Q: What does ML-r²SCAN give for RaMgPF [P4/nmm]?
A: The phonon contribution to the static permittivity is 8.

Q: What does ML-r²SCAN+rVV10 and HSE06 give for Ni(IO3)2·4H2O [P21/c]?
A: The phonon contribution to the static permittivity is 3.5.

Q: What does ML-r²SCAN give for F2Ni [P42/mnm, #136]?
A: The phonon contribution to the static permittivity is 2.5.

Task: estimate the ML-r²SCAN+U and HSE06 result for KO5PV [P4/n, #85].
Answer: phonon contribution to the static permittivity 3.6

Task: estimate the ML-r²SCAN and HSE06 result for Cl18HLi6Zr6 [P1, #1].
Answer: phonon contribution to the static permittivity 4.2

Task: estimate the ML-r²SCAN result for Ca4Ta2InGaO12 [R3].
Answer: phonon contribution to the static permittivity 22

Q: What does ML-r²SCAN give for MoO6Sc2 [P42/mnm, #136]?
A: The phonon contribution to the static permittivity is 49.

Q: What does ML-r²SCAN give for BeCrO4 [C2/m]?
A: The phonon contribution to the static permittivity is 3.2.

Task: estimate the ML-r²SCAN result for LiSe2Y [C2/c, #15].
Answer: phonon contribution to the static permittivity 14

Q: What does ML-r²SCAN and r²SCAN+rVV10 give for Au2P2Se6Tl2 [C2/m, #12]?
A: The phonon contribution to the static permittivity is 9.

Task: estimate the ML-r²SCAN+U and HSE06 result for SmMn(ZrO3)2Cl [P-1].
Answer: phonon contribution to the static permittivity 15

Task: estimate the ML-r²SCAN result for LaNaO2 [P21/c, #14].
Answer: phonon contribution to the static permittivity 15

Task: estimate the ML-r²SCAN result for SnReF6 [C2].
Answer: phonon contribution to the static permittivity 13

Task: estimate the ML-r²SCAN+U and HSE06 result for Sr3MgCoO6 [C2/c].
Answer: phonon contribution to the static permittivity 8

Task: estimate the ML-r²SCAN and r²SCAN+rVV10 result for IrK4Rh3S8 [R-3m, #166].
Answer: phonon contribution to the static permittivity 2.4

Q: What does ML-r²SCAN+rVV10 and HSE06 give for FeSe2Tl [C2/m, #12]?
A: The phonon contribution to the static permittivity is 12.

Task: estimate the ML-r²SCAN and HSE06 result for CoLi3N2 [Ibam, #72].
Answer: phonon contribution to the static permittivity 6

Q: What does ML-r²SCAN give for Li5Nd4Si4O16F [I-4]?
A: The phonon contribution to the static permittivity is 8.

Task: estimate the ML-r²SCAN result for Na4RbSe6Si2 [C2, #5].
Answer: phonon contribution to the static permittivity 5

Q: What does ML-r²SCAN and HSE06 give for Cu2O4Y [C2/c, #15]?
A: The phonon contribution to the static permittivity is 6.

Task: estimate the ML-r²SCAN and r²SCAN+rVV10 result for As2Rb2Sn [Ibam, #72].
Answer: phonon contribution to the static permittivity 4.2

Q: What does ML-r²SCAN give for SnH3CPO3 [P21/c]?
A: The phonon contribution to the static permittivity is 4.4.

Task: estimate the ML-r²SCAN result for MgNpO6Ra2 [Fm-3m, #225].
Answer: phonon contribution to the static permittivity 11

Q: What does ML-r²SCAN and HSE06 give for La4MnOS6 [P63mc]?
A: The phonon contribution to the static permittivity is 18.